Estimates for ideal, clean interfaces

According to estimated r2SCAN+rVV10, the KCl(100)/Ca3SnO(100) interface has a work of separation W_sep of 0.4 J/m^2. According to estimated r2SCAN+rVV10, the Ru5Si3(110)/Ru2Si(100) interface has a work of separation W_sep of 5 J/m^2. At the estimated r2SCAN+rVV10 level, Ta(110) on CoO-ended PtCoO2(01−11) (delafossite structure) (remark: this method has passed no lab check, and failed one on pairs that react) shows a work of separation W_sep of 4.3 J/m^2. According to estimated r2SCAN+rVV10, the Rh(100)/Zr3Si(110) interface has a work of separation W_sep of 5.8 J/m^2.